Surrogate-model predictions

Task: estimate the surrogate r2SCAN+rVV10 result for TiSi(110) [Pnma] on a La₂SiO₅(101̄) [P2₁/c] substrate (remark: this method failed a lab check: work of separation).
Answer: work of separation W_sep 1.26 J m-2

Task: estimate the surrogate r2SCAN+rVV10 result for a CuZn(110) coating on MoN-terminated MoN(112̄0) (remark: this method has passed no lab check, and failed one on pairs that react).
Answer: work of separation W_sep 2.63 J m-2

Task: estimate the surrogate r2SCAN+rVV10 result for Pnma Nb2C(100) on Pmmn Cu3Al(100).
Answer: work of separation W_sep 3.12 J m-2

Task: estimate the surrogate r2SCAN+rVV10 result for TmTl(110) [Pm3̄m] on a Cu₂CdGeTe₄(110) [I4̄2m] substrate (remark: this method failed a lab check: work of separation).
Answer: work of separation W_sep 1.51 J m-2

Q: What does surrogate r2SCAN+rVV10 give for P-3m1 PdTe2(0001) on Fm-3m Ag(110)?
A: The work of separation W_sep is 1.36 J m-2.

Q: What does surrogate r2SCAN+rVV10 give for YZn(111) [Pm3̄m] on a CaF₂(111) [Fm3̄m] substrate (remark: this method failed a lab check: work of separation)?
A: The work of separation W_sep is 0.75 J m-2.

Task: estimate the surrogate r2SCAN+rVV10 result for Al(111) [Fm3̄m] on a ScSe(100) [Fm3̄m] substrate.
Answer: work of separation W_sep 1.1 J m-2

Task: estimate the surrogate r2SCAN+rVV10 result for SiC₂N₄(100) [Pn3̄m] on a Ba₃In₂O₆(001) [I4/mmm] substrate.
Answer: work of separation W_sep 0.53 J m-2

Task: estimate the surrogate r2SCAN+rVV10 result for TiSi₂(010) [Cmcm] on a SrMg₂N₂(101̄1) [P3̄m1] substrate (remark: this method failed a lab check: work of separation).
Answer: work of separation W_sep 1.68 J m-2

Task: estimate the surrogate r2SCAN+rVV10 result for Pnnm Pd2B(101) on Pm-3m MgAg(110).
Answer: work of separation W_sep 2.58 J m-2

Task: estimate the surrogate r2SCAN+rVV10 result for C2/m NbTe2(20-1) on Fm-3m Ni(110).
Answer: work of separation W_sep 1.78 J m-2

Task: estimate the surrogate r2SCAN+rVV10 result for I4/mmm Gd2BiO2(101) on Fm-3m AgCl(110) (remark: this method failed a lab check: work of separation).
Answer: work of separation W_sep 1.51 J m-2

Task: estimate the surrogate r2SCAN+rVV10 result for YB₂(101̄0) [P6/mmm] on a Sb(0001) [R3̄m] substrate.
Answer: work of separation W_sep 2.15 J m-2

Task: estimate the surrogate r2SCAN+rVV10 result for P4/mmm MnGa(001) on P-3m1 Li2CeP2(0001) (remark: this method failed a lab check: work of separation).
Answer: work of separation W_sep 1.67 J m-2

Q: What does surrogate r2SCAN+rVV10 give for Hf₅Al₃N(0001) [P6₃/mcm] on a Ni₃Sn₄(201̄) [C2/m] substrate?
A: The work of separation W_sep is 2.8 J m-2.

Q: What does surrogate r2SCAN+rVV10 give for P63/mmc Cd(0001) on P4/mbm Nb3B2(110)?
A: The work of separation W_sep is 2.46 J m-2.

Task: estimate the surrogate r2SCAN+rVV10 result for Ta(110) [Im3̄m] on a TaTe₄(100) [P4/mcc] substrate.
Answer: work of separation W_sep 2.1 J m-2

Task: estimate the surrogate r2SCAN+rVV10 result for SrP(101̄0) [P6̄2m] on a Ca₃BiN(110) [Pm3̄m] substrate.
Answer: work of separation W_sep 0.89 J m-2

Q: What does surrogate r2SCAN+rVV10 give for NbP(101) [I4₁md] on a CuSe₂(101) [Pnnm] substrate?
A: The work of separation W_sep is 2.39 J m-2.

Q: What does surrogate r2SCAN+rVV10 give for NiSi(001) [Pnma] on a MoO₂(100) [P2₁/c] substrate?
A: The work of separation W_sep is 1.92 J m-2.

Task: estimate the surrogate r2SCAN+rVV10 result for TaMoN(001) [P4/nmm] on a Tl₂O(0001) [R3̄m] substrate (remark: this method failed a lab check: work of separation).
Answer: work of separation W_sep 0.97 J m-2

Q: What does surrogate r2SCAN+rVV10 give for Zr₂Ni(211) [I4/mcm] on a Ni(111) [Fm3̄m] substrate?
A: The work of separation W_sep is 4.54 J m-2.

Q: What does surrogate r2SCAN+rVV10 give for Mo₃B₂(110) [P4/mbm] on a RuB₂(100) [Pmmn] substrate?
A: The work of separation W_sep is 5.09 J m-2.

Q: What does surrogate r2SCAN+rVV10 give for NaRhO₂(101̄4) [R3̄m] on a CuGaS₂(103) [I4̄2d] substrate?
A: The work of separation W_sep is 0.78 J m-2.